crystal & symmetry & case & theory & remark & result \\
\hline
Cu$_{3}$Au(111)/TiC(001) (rock salt type) & - & - & ML-r2SCAN+rVV10 & this method failed a lab check & work of separation (WoS) 2.29 J/m^2 \\
VS$_{2}$/α-In$_{2}$Se$_{3}$ monolayer (tetrahedral In down) contact & - & - & ML-r2SCAN+rVV10 with HSE06 band edges & this method failed a lab check & n-SBH 1.28 eV \\
WBiLi$_{7}$Se$_{4}$ & P$\bar{1}$, No. 2 & - & ML-r2SCAN and r2SCAN+rVV10 & - & electronic contribution to the dielectric constant 7.44 \\
Na$_{3}$NpO$_{6}$H$_{2}$(010) (Fdd2) with a TaTe$_{4}$(100) (P4/mcc) overlayer & - & - & ML-r2SCAN+rVV10 with HSE06 band edges & this method failed a lab check & n-SBH 1.57 eV \\
GaVO4 & P21/c & - & ML-DFT-HSE06 & - & predicted E$_{g}$ 4.62 eV \\
HfMn/amorphous HfO$_{2}$ interface, with 2 O/nm² at the interface & - & - & ML-DFT-r2SCAN & a learned potential made the glass & W$_{sep}$ (unrelaxed) 3.72 J/m^2 \\
AlMnLa$_{2}$S$_{6}$ & P2$_{1}$, No. 4 & - & ML-DFT-r2SCAN & - & shear modulus 27.7 GPa \\
BaCoP$_{2}$O$_{8}$ & C2/m, No. 12 & - & ML-r2SCAN+U & - & m$_{h}$ 2.93 m0 \\
amorphous 53.8In$_{2}$O$_{3}$·35.4SnO$_{2}$·10.8ZnO & - & - & ML-r2SCAN+rVV10 & a learned potential made the glass & volumetric mass density 6.77 g cm⁻³ \\
(10$\bar{1}$7)-oriented PbFeCu$_{2}$Se$_{4}$ surface & R3m, No. 160 & - & ML-RPBE & - & H adsorption energy (RPBE) 0.08 eV \\
lanthanum orthophosphate (LaPO$_{4}$) & I4$_{1}$/a, No. 88 & La and P on each other's sites, charge: 0 & ML-DFT-r2SCAN & - & defect formation energy E$_{form}$ of a closely spaced antisite pair 7.02 eV \\
ScAs on Si(110) & - & - & ML-r2SCAN with HSE06 band edges & this method failed a lab check & n-SBH 0.47 eV \\
Sc$_{8}$C$_{3}$OS$_{3}$ & P1, No. 1 & - & ML-DFT-HSE06 & - & predicted E$_{g}$ 0.00 eV \\
SbS & C2 & - & ML-DFT-HSE06 & - & electronic contribution to the dielectric constant 8.6 \\
K2RbF4 & P21/c & (10-2) surface & ML-DFT-r2SCAN & - & IP 5.98 eV \\
In$_{0.375}$Al$_{0.1875}$Ga$_{0.4375}$As$_{0.5625}$Sb$_{0.4375}$/Hg$_{0.3125}$Zn$_{0.4375}$Cd$_{0.125}$Mg$_{0.125}$Te interface, coherently strained to (110)-oriented GaSb & - & - & ML-HSE06 + spin-orbit coupling & this method failed a lab check & band offset CBM(Hg$_{0.3125}$Zn$_{0.4375}$Cd$_{0.125}$Mg$_{0.125}$Te) − CBM(In$_{0.375}$Al$_{0.1875}$Ga$_{0.4375}$As$_{0.5625}$Sb$_{0.4375}$) 0.55 eV \\
monolayer phosphorene on Ga(010) & - & - & ML-r2SCAN+rVV10 with HSE06 band edges & this method failed a lab check & n-SBH 0.56 eV \\
cerium thioborate (CeBS$_{3}$) & Pna2$_{1}$, No. 33 & - & ML-DFT-HSE06 & - & electronic contribution to the dielectric constant 5.39 \\
Al0.0625Ga0.9375As0.625P0.375/In0.9375Ga0.0625P on In0.75Ga0.25P(110) & - & - & ML-HSE06 + spin-orbit coupling & this method failed a lab check & band offset CBM(In$_{0.9375}$Ga$_{0.0625}$P) − CBM(Al$_{0.0625}$Ga$_{0.9375}$As$_{0.625}$P$_{0.375}$) -0.03 eV \\
crystalline Ti3NbC4 on amorphous Al2O3 & - & - & ML-DFT-r2SCAN & a learned potential made the glass; this method failed a lab check & effective work function (EWF) 4.31 eV \\
La6Si2ON & C2/m & (001) surface & ML-DFT-r2SCAN & - & electron work function 2.56 eV \\
amorphous Si7Se7S86 & - & - & ML-r2SCAN+D3 & a learned potential made the glass & formation energy -0.10 eV/atom \\
Pd$_{4}$Sn$_{2}$CrBe$_{12}$Mn$_{2}$ & Pnma, No. 62 & - & ML-DFT-r2SCAN & - & enthalpy of formation -0.25 eV/atom \\
Cu$_{3}$IrY$_{4}$ & P4/mmm, No. 123 & neutral V$_{Y}$, Y-rich & ML-DFT-r2SCAN & - & defect formation enthalpy ΔH$_{f}$ 2.30 eV \\